These calculated values have been blurred a little, so none is exact

approximate DFT-HSE06 predicts that an Al substitutional on Hf next to a vacant O site (Al_{Hf}–Va_{O}) in HfO2 in Pca21 has a binding energy (positive if they attract) (Al_Hf(-1) + v_O(0) → Al_Hf–v_O(-1)) of 0.08 eV.